amorphous P$_{0.7}$Ta$_{0.3}$O$_{1.54}$N$_{0.17}$ on a GaN substrate
functional: ML-r²SCAN with hybrid band edges
remark: a learned potential made the glass; this method failed a lab check
conduction-band offset ΔE$_{c}$ (P$_{0.7}$Ta$_{0.3}$O$_{1.54}$N$_{0.17}$ relative to GaN): 2.60 eV

Ca$_{19}$Bi$_{8}$N$_{7}$ (Fm$\bar{3}$m)
functional: ML-r²SCAN
remark: without LO-TO splitting
highest optical phonon frequency at Γ: 543 cm-1

amorphous Zr48Mg37B15 oxynitride with 38% N
functional: ML-r²SCAN+rVV10
remark: a learned potential made the glass
density (d): 4.35 g/cm3

Ba$_{3}$Ti$_{2}$InCuO$_{10}$ (P6$_{3}$/mmc), (10$\bar{1}$0) face, from the bulk band edges
functional: ML-HSE
ionisation energy: 5.52 eV

CaPbGeCl$_{6}$ (P4$_{2}$nm)
functional: ML-r²SCAN+rVV10
hole effective mass: 0.89 m_e

Rb$_{20}$NbAgBr$_{12}$O$_{7}$ (C2/m)
functional: ML-r²SCAN and r²SCAN+rVV10
high-frequency dielectric constant ε$_{∞}$: 2.61

In$_{x}$Al$_{1-x}$As (x = 0.6875)/Al$_{0.3125}$Ga$_{0.6875}$As$_{0.5}$Sb$_{0.5}$, coherently strained to (001)-oriented InP
functional: ML-HSE06 with spin–orbit coupling
remark: this method failed a lab check
conduction band step from In$_{0.6875}$Al$_{0.3125}$As to Al$_{0.3125}$Ga$_{0.6875}$As$_{0.5}$Sb$_{0.5}$: 0.51 eV

ordered Hf$_{0.75}$Zr$_{0.25}$O$_{2}$ (I$\bar{4}$2m), Zr and Hf on each other's sites, charge: 0
functional: ML-r²SCAN
energy cost of swapping two nearby atoms: 0.22 eV